ML-HSE06 gives Hf6In5Ag3F42 (space group P1) an electronic polarizability volume of 40.7 Å³ per formula unit.
ML-r2SCAN gives EuB2S4 (space group P21/c) an electronic polarizability volume of 17.8 Å³ per formula unit.
ML-r2SCAN and r2SCAN+rVV10 gives CdZn3Te4 (space group I-42m) an electronic polarizability volume of 39.3 Å³ per formula unit.
ML-HSE06 gives TiIn2W4O11 (space group No. 136) an electronic polarizability volume of 37.6 Å³ per formula unit.
ML-r2SCAN+U and HSE06 gives NiMn3(P2O7)2 (space group No. 14) an electronic polarizability volume of 23.0 Å³ per formula unit.
ML-r2SCAN gives AcSc3(BO3)4 (space group R32) an electronic polarizability volume of 24.6 Å³ per formula unit.
ML-r2SCAN and r2SCAN+rVV10 predicts that AgCO4H4 (space group P-1) has an electronic polarizability volume of 9.8 Å³ per formula unit.
ML-r2SCAN gives Ba2Y3Ge2O8F5 (space group No. 32) an electronic polarizability volume of 28.4 Å³ per formula unit.
ML-HSE06 predicts that Ra2YTaO6 (space group No. 1) has an electronic polarizability volume of 19.2 Å³ per formula unit.
ML-HSE06 gives Sr3Ga4O9 (space group No. 35) an electronic polarizability volume of 22.4 Å³ per formula unit.
ML-HSE06 predicts that Ge8Sb7AsO32F8 (space group No. 148) has an electronic polarizability volume of 46.8 Å³ per formula unit.
ML-r2SCAN and r2SCAN+rVV10 predicts that rubidium sesquioxide (space group No. 69) has an electronic polarizability volume of 8.0 Å³ per formula unit.
ML-HSE06 predicts that Zn3Te2S (space group No. 9) has an electronic polarizability volume of 23.5 Å³ per formula unit.
ML-HSE06 predicts that LuTaGa6O13 (space group No. 20) has an electronic polarizability volume of 27.6 Å³ per formula unit.
ML-r2SCAN predicts that PrLa2O4Cl (space group No. 2) has an electronic polarizability volume of 17.9 Å³ per formula unit.
ML-r2SCAN+U and HSE06 predicts that Cu2NiSiO5 (space group C2/m) has an electronic polarizability volume of 11.2 Å³ per formula unit.